Neural-network predictions for materials that may not exist (not simulated directly):

amorphous Mo46Sn27Al27 oxynitride with 23% N | ML-r2SCAN (remark: a learned potential made the glass) | low-frequency dielectric constant: 15.6